Ag4ZrSe4(114) surface in I-42m by ML-r2SCAN -> surface energy σ 0.31 J m-2
Zr in contact with In2AsP(110) by ML-r2SCAN -> specific interface energy γ_i -2.17 J m-2